Ti12Ag2Ir3Rh10Se40 (space group C2/m) by ML-r2SCAN → intraband plasma frequency 1.1 eV
Ni$_{15}$SiV$_4$ (space group P3m1) by ML-r2SCAN → intraband plasma frequency 1.9 eV
Au$_2$InTe$_4$Ti (space group I$\bar{4}$2m) by ML-r²SCAN+rVV10 → intraband plasma frequency 1.6 eV
Ba2Ru3O10 (space group C2/m) by ML-r2SCAN → intraband plasma frequency 0.8 eV
As$_4$Bi$_4$CoRe (space group C2/c) by ML-r2SCAN → intraband plasma frequency 2.2 eV
Ag$_3$Al$_2$Zr (space group P4/mmm) by ML-r2SCAN → intraband plasma frequency 5.5 eV
Ga$_3$ScZr (space group Cmcm) by ML-r2SCAN → intraband plasma frequency 3.5 eV
YMg3Zn3Ni2 (space group P-3m1) by ML-r2SCAN → intraband plasma frequency 5.0 eV
AuHo$_2$In$_3$ (space group P3m1) by ML-r2SCAN → intraband plasma frequency 1.9 eV
Y12Ta3SbO16 (space group R-3m) by ML-r²SCAN, from the Fermi surface → average plasma frequency ω$_p$ 1.6 eV
MgP$_2$Zr (space group R$\bar{3}$m) by ML-r2SCAN → intraband plasma frequency 2.4 eV
In$_2$La$_2$N (space group R$\bar{3}$m) by ML-r2SCAN → intraband plasma frequency 3.3 eV
GaNi$_2$Te$_3$ (space group Cc) by ML-r²SCAN+rVV10 → intraband plasma frequency 2.2 eV
Li$_4$PdPtSi$_2$ (space group F$\bar{4}$3m) by ML-r2SCAN → intraband plasma frequency 6.6 eV
CCaFe$_2$Mg$_2$ (space group Immm) by ML-r2SCAN → intraband plasma frequency 2.6 eV
BaHf$_5$Zn$_4$ (space group P4/mmm) by ML-r2SCAN → intraband plasma frequency 2.6 eV
Y2Sc2Zr2BeB11 (space group P-6m2) by ML-r2SCAN → intraband plasma frequency 4.2 eV
Zr3Zn3NiPd (space group P4/mmm) by ML-r2SCAN → intraband plasma frequency 3.3 eV
Pu$_2$Zn$_{17}$ (space group R$\bar{3}$m) by ML-r2SCAN → intraband plasma frequency 2.8 eV
Sr2Au7Pt (space group P-4m2) by ML-r2SCAN → intraband plasma frequency 4.2 eV
Al$_3$Co$_6$Cu$_4$NbNi$_3$ (space group Amm2) by ML-r2SCAN → intraband plasma frequency 3.0 eV
AgSe (space group Fm$\bar{3}$m) by ML-r2SCAN → plasma energy ħω_p (r2SCAN) 6.7 eV
CaAg5Al7 (space group Imm2) by ML-r2SCAN → intraband plasma frequency 4.7 eV
Ni$_6$Pt$_5$Ru (space group P4/mmm) by ML-r2SCAN → intraband plasma frequency 5.6 eV